Values estimated by a neural network:

ML-r2SCAN+rVV10 with HSE06 band edges gives SrMoO<sub>4</sub>(001) (scheelite type) covered by CuPd(110) an electron barrier of 1.20 eV. ML-r2SCAN predicts that Ti<sub>2</sub>PoO<sub>6</sub> [Pbcn] (remark: without LO-TO splitting) has a highest zone-center phonon of 806 cm-1. ML-r2SCAN gives SrLa<sub>2</sub>Au<sub>2</sub> [P4/mbm] a formation energy of -0.68 eV/atom. ML-r2SCAN predicts that RhV<sub>2</sub>Se<sub>6</sub> [P4<sub>2</sub>/mnm] has a predicted band gap of 0.00 eV.